Estimates from a network trained on simulations for possibly hypothetical materials:

ML-r²SCAN shifted to the HSE06 gap predicts that TlAcTe<sub>2</sub>O<sub>8</sub> in P-1, no. 2 has a static index of refraction (electronic only) of 1.97. ML-r²SCAN+rVV10 shifted to the HSE06 gap predicts that C10H16MgS14 in P2/m has a static index of refraction (electronic only) of 2.02. ML-r²SCAN+rVV10 shifted to the HSE06 gap predicts that Na<sub>2</sub>GeI<sub>2</sub>F<sub>4</sub> in I4/mmm, no. 139 has a static index of refraction (electronic only) of 1.71. ML-r²SCAN shifted to the HSE06 gap gives the barium copper niobium oxide Ba<sub>7</sub>CuNb<sub>16</sub>O<sub>48</sub> in Pm, no. 6 a static index of refraction (electronic only) of 2.06. ML-r²SCAN shifted to the HSE06 gap predicts that Nb3ZnIn6GeO17 in Pbcn has a static index of refraction (electronic only) of 2.42. ML-r²SCAN+rVV10 shifted to the HSE06 gap predicts that the potassium magnesium indium iodide KMgInI<sub>6</sub> in P-31c, no. 163 has a static index of refraction (electronic only) of 2.02. ML-r²SCAN shifted to the HSE06 gap gives BaHf(PO<sub>4</sub>)<sub>2</sub> in P-3, no. 147 a static index of refraction (electronic only) of 1.67. ML-r²SCAN+rVV10 shifted to the HSE06 gap gives InSnAsO<sub>6</sub> in P-31c, no. 163 a static index of refraction (electronic only) of 1.95. ML-r²SCAN+rVV10 shifted to the HSE06 gap predicts that Na4CuAgSb3P5 in P-1 has a static index of refraction (electronic only) of 3.29. ML-r²SCAN+rVV10 shifted to the HSE06 gap gives C<sub>13</sub>H<sub>14</sub>Ga<sub>2</sub>O<sub>6</sub>S in P2<sub>1</sub>/c, no. 14 a static index of refraction (electronic only) of 1.73. ML-r²SCAN+rVV10 shifted to the HSE06 gap gives the cerium yttrium selenide CeYSe<sub>3</sub> in Cmcm, no. 63 a static index of refraction (electronic only) of 2.64. ML-r²SCAN shifted to the HSE06 gap gives Sr<sub>2</sub>Ca(GaO<sub>3</sub>)<sub>2</sub> in R-3m, no. 166 a static index of refraction (electronic only) of 1.76. ML-r²SCAN+rVV10 shifted to the HSE06 gap gives Y2InCl7 in P4/nmm a static index of refraction (electronic only) of 1.89. ML-r²SCAN shifted to the HSE06 gap + SOC predicts that Pb2HgO2ICl in Cm has a static index of refraction (electronic only) of 2.41. ML-r²SCAN+rVV10 shifted to the HSE06 gap predicts that the cesium rubidium lithium bromide Cs<sub>2</sub>Rb<sub>9</sub>Li<sub>3</sub>Br<sub>18</sub> in P-1, no. 2 has a static index of refraction (electronic only) of 1.70. ML-r²SCAN+U shifted to the HSE06 gap predicts that the cadmium chromium fluoride CdCrF<sub>5</sub> in R32, no. 155 has a static index of refraction (electronic only) of 1.522. ML-r²SCAN shifted to the HSE06 gap predicts that SrVO<sub>2</sub>(TaO<sub>4</sub>) in P2<sub>1</sub>/c, no. 14 has a static index of refraction (electronic only) of 2.04. ML-r²SCAN shifted to the HSE06 gap predicts that the cesium potassium fluoride CsK<sub>2</sub>F<sub>8</sub> in C2/m, no. 12 has a static index of refraction (electronic only) of 1.537. ML-r²SCAN+U shifted to the HSE06 gap gives CuFe2O2F4 in P42nm a static index of refraction (electronic only) of 1.83. ML-r²SCAN+rVV10 shifted to the HSE06 gap gives the potassium arsenide K<sub>3</sub>As in P6<sub>3</sub>/mmc, no. 194 a static index of refraction (electronic only) of 2.56. ML-r²SCAN+rVV10 shifted to the HSE06 gap gives C<sub>20</sub>H<sub>30</sub>Se in C2, no. 5 a static index of refraction (electronic only) of 1.71. ML-r²SCAN shifted to the HSE06 gap gives Ca2CuTeO6 in P-4m2, no. 115 a static index of refraction (electronic only) of 1.93. ML-r²SCAN shifted to the HSE06 gap + SOC gives the rubidium bismuth selenide RbBiSe<sub>2</sub> in R-3m, no. 166 a static index of refraction (electronic only) of 3.14. ML-r²SCAN shifted to the HSE06 gap gives the radium calcium fluoride RaCaF<sub>4</sub> in R-3m, no. 166 a static index of refraction (electronic only) of 1.498. ML-r²SCAN+rVV10 shifted to the HSE06 gap gives C<sub>16</sub>H<sub>19</sub>OP in Pc, no. 7 a static index of refraction (electronic only) of 1.73. ML-r²SCAN shifted to the HSE06 gap gives K3Li2Cl5O10 in Cmcm a static index of refraction (electronic only) of 1.62. ML-r²SCAN shifted to the HSE06 gap predicts that Li2Ca3Si2 in R3m has a static index of refraction (electronic only) of 3.43. ML-r²SCAN shifted to the HSE06 gap gives the strontium scandium gallium sulfide SrScGaS<sub>4</sub> in P-1, no. 2 a static index of refraction (electronic only) of 2.33. ML-r²SCAN shifted to the HSE06 gap + SOC gives the rubidium thallium chloride Rb<sub>2</sub>TlCl<sub>3</sub> in Immm, no. 71 a static index of refraction (electronic only) of 1.73. ML-r²SCAN shifted to the HSE06 gap predicts that the cesium lithium bismuth fluoride Cs<sub>2</sub>LiBi<sub>3</sub>F<sub>12</sub> in R-3m, no. 166 has a static index of refraction (electronic only) of 1.63. ML-r²SCAN+rVV10 shifted to the HSE06 gap predicts that CeYTe3 in Cmcm has a static index of refraction (electronic only) of 3.03. ML-r²SCAN shifted to the HSE06 gap gives the yttrium rhodium oxide YRhO<sub>3</sub> in Pnma, no. 62 a static index of refraction (electronic only) of 2.57.